Machine-learning estimates, not calculations

Task: estimate the ML-hybrid DFT (HSE06) result for a vacancy–oxygen defect pair (V_{Zr}–O_{i}) in HfO4Zr (Pc, #7) (ordered alloy structure) (remark: shallow levels aren't counted).
Answer: trap level Et − Ev (2−/4−) 2.28 eV

Task: estimate the surrogate hybrid DFT (HSE06) result for a fluorine–beryllium defect pair (F_{O}–Be_{i}) in wurtzite OZn (remark: shallow levels aren't counted).
Answer: trap depth Ec − Et (3+/+) 0.31 eV

Q: What does ML-hybrid DFT (HSE06) give for a copper–vacancy defect pair (Cu_{Hf}–V_{Hf}) in monoclinic HfO2?
A: The binding energy of the complex (energy cost of separating the pair) for neutral defects is 1.24 eV.

Q: What does estimated hybrid DFT (HSE06) give for a palladium–vacancy defect pair (Pd_{Si}–V_{Si}) in diamond cubic Si?
A: The binding energy of the complex (energy cost of separating the pair) for Pd_{Si}⁻ + V_{Si}⁻ → (Pd_{Si}–V_{Si})²⁻ is 3.11 eV.

Task: estimate the ML-estimated hybrid DFT (HSE06) result for a fluorine–iron defect pair (F_{O}–Fe_{Ti}) in anatase (O2Ti).
Answer: binding energy of the complex (energy cost of separating the pair) for F_{O}⁺ + Fe_{Ti}²⁻ → (F_{O}–Fe_{Ti})⁻ 0.35 eV

Task: estimate the surrogate hybrid DFT (HSE06) result for a pair made of a tin dopant on a boron site and an interstitial vanadium atom in zinc-blende BN.
Answer: binding energy of the complex (energy cost of separating the pair) for Sn_{B}⁺ + vanadium_{i}²⁺ → (Sn_{B}–vanadium_{i})³⁺ -1.03 eV

Q: What does surrogate hybrid DFT (HSE06) give for a boron–cadmium defect pair (B_{Si}–Cd_{Si}) in zinc-blende GeSi (ordered alloy structure)?
A: The binding energy of the complex (energy cost of separating the pair) for B_{Si}⁻ + Cd_{Si}⁻ → (B_{Si}–Cd_{Si})²⁻ is -0.08 eV.

Q: What does surrogate hybrid DFT (HSE06) give for a cobalt–oxygen defect pair (Co_{C}–O_{i}) in C (Fd-3m, #227) (remark: shallow levels aren't counted)?
A: The trap level Et − Ev (−/2−) is 4.72 eV.

Task: estimate the surrogate hybrid DFT (HSE06) result for a phosphorus–selenium defect pair (P_{O}–Se_{O}) in α-quartz GeO2 (remark: shallow levels aren't counted).
Answer: trap level Et − Ev (3+/2+) 1.46 eV

Task: estimate the estimated hybrid DFT (HSE06) result for a rhenium–scandium defect pair (Re_{Si}–Sc_{C}) in 4H-CSi (P6_3mc, #186) (remark: shallow levels aren't counted).
Answer: trap level Et − Ev (3+/2+) 0.17 eV

Task: estimate the ML-predicted hybrid DFT (HSE06) result for diffusion of the Cl_{O}-V_{O} complex in MgO (Fm-3m, #225) (rock-salt, q=+1).
Answer: migration barrier 4.78 eV

Task: estimate the ML-predicted hybrid DFT (HSE06) result for a tin–oxygen defect pair (Sn_{Y}–O_{i}) in bixbyite O3Y2.
Answer: binding energy of the complex (energy cost of separating the pair) for Sn_{Y}⁺ + O_{i}⁰ → (Sn_{Y}–O_{i})⁺ 0.16 eV

Q: What does surrogate hybrid DFT (HSE06) give for a phosphorus–zinc defect pair (P_{Si}–Zn_{Hf}) in hafnon (HfO4Si)?
A: The binding energy of the complex (energy cost of separating the pair) for neutral defects is 6.37 eV.

Task: estimate the ML-estimated hybrid DFT (HSE06) result for a tin–fluorine defect pair (Sn_{Ge}–F_{i}) in Ge-I.
Answer: binding energy of the complex (energy cost of separating the pair) for Sn_{Ge}⁰ + F_{i}⁺ → (Sn_{Ge}–F_{i})⁺ -0.02 eV

Q: What does ML-predicted DFT (r2SCAN) give for interstitial palladium (Pd_{i}) diffusion in O4SiZr (I4_1/amd, #141) (zircon-type, q=+2)?
A: The migration barrier is 0.85 eV.

Q: What does ML-predicted hybrid DFT (HSE06) give for Ag on Zr's site next to Mg on Zr's site in monoclinic ZrO2 (P21/c)?
A: The binding energy of the complex (energy cost of separating the pair) for Ag_{Zr}⁻ + Mg_{Zr}⁰ → (Ag_{Zr}–Mg_{Zr})⁻ is 1.04 eV.